Task: estimate the ML-r2SCAN with HSE06's shift result for a-Hf₀.₈₂Zr₀.₁₈O₁.₈₂₅N₀.₁₁₇ (remark: a learned potential made the glass; this method failed a lab check).
Answer: estimated optical band gap (Tauc) 4.46 eV

Task: estimate the ML-r2SCAN with HSE06's shift result for amorphous Hf59Lu41 oxynitride with 50% N (remark: a learned potential made the glass; this method failed a lab check).
Answer: estimated optical band gap (Tauc) 3.24 eV

Q: What does ML-r2SCAN with HSE06's shift give for a-Si₀.₇₁Al₀.₂₉O₁.₆₉₃N₀.₁₀₈ (remark: a learned potential made the glass; this method failed a lab check)?
A: The estimated optical band gap (Tauc) is 6.38 eV.

Q: What does ML-r2SCAN with HSE06's shift give for a-Ga₉Si₁₈Te₇₃ (at.%) (remark: a learned potential made the glass; this method failed a lab check)?
A: The estimated optical band gap (Tauc) is 0.91 eV.

Task: estimate the ML-r2SCAN with HSE06's shift result for a-In₁₉Ga₁₄Te₆₇ (at.%) (remark: a learned potential made the glass; this method failed a lab check).
Answer: estimated optical band gap (Tauc) 0.82 eV

Task: estimate the ML-r2SCAN with HSE06's shift result for a-(SiO₂)₀.₄₃₄(BaO)₀.₄₂₃(In₂O₃)₀.₀₉₇(Ga₂O₃)₀.₀₄₆ (remark: a learned potential made the glass; this method failed a lab check).
Answer: estimated optical band gap (Tauc) 4.39 eV

Task: estimate the ML-r2SCAN with HSE06's shift result for a-(Ga₂O₃)₀.₂₂(SiO₂)₀.₄₀₂(MgO)₀.₃₀₅(TiO₂)₀.₀₇₃ (remark: a learned potential made the glass; this method failed a lab check).
Answer: estimated optical band gap (Tauc) 4.59 eV

Q: What does ML-r2SCAN with HSE06's shift give for a-Ga₁₂Te₂₈S₆₀ (at.%) (remark: a learned potential made the glass; this method failed a lab check)?
A: The estimated optical band gap (Tauc) is 0.89 eV.